Estimated by a model fitted to DFT

Compound & Symmetry & System & Theory & Remark & Result \\
\hline
quartz (SiO2) & P3221 & complex of a Fe interstitial and an O interstitial & estimated HSE06 hybrid DFT & shallow levels aren't counted & transition level below conduction band (0/-1) 3.11 eV \\
Ge & - & complex of substitutional Te and an O interstitial & estimated HSE06 hybrid DFT & - & binding energy (positive if they attract) (between neutral defects) 0.11 eV \\
BAs & F-43m & Au migration by the interstitial mechanism, zinc-blende, charge +1 & ML-predicted r2SCAN meta-GGA & - & migration barrier 1.15 eV \\
SiC & F-43m & N migration by the vacancy mechanism, 3C, on Si's site, paired with a vacancy of Si, charge 0 & ML-estimated r2SCAN meta-GGA & - & migration barrier 6.35 eV \\
2H-MoS2 & P63/mmc & As on Mo's site next to Cl on S's site & ML-estimated HSE06 hybrid DFT & shallow levels aren't counted & transition level above valence band (0/-1) 1.34 eV \\
bixbyite In2O3 & - & complex of an In interstitial and a vanadium interstitial & ML-estimated HSE06 hybrid DFT & - & binding energy (positive if they attract) (Fermi level at mid-gap) -2.18 eV \\
monoclinic Ga2O3 & - & complex of B substituting for Ga and Te substituting for O & ML-HSE06 hybrid DFT & - & binding energy (positive if they attract) (B_Ga(0) + Te_O(0) → B_Ga–Te_O(0)) 1.05 eV \\
tetragonal SnO & - & complex of Al substituting for Sn and Be substituting for Sn & ML-HSE06 hybrid DFT & shallow levels aren't counted & transition level above valence band (+1/0) 0.24 eV \\